Mg4SiN4 (Pnma)? ML-estimated highest phonon frequency is 913 cm⁻¹.
K₂CeP₁.₆As₀.₄O₈? ML-estimated incompressibility is 51 GPa.
Co0.4Cu1.6CrPb? ML-estimated Debye temperature is 210 kelvins.
NbRbS2O7? ML-estimated band gap E_g is 4.8 eV.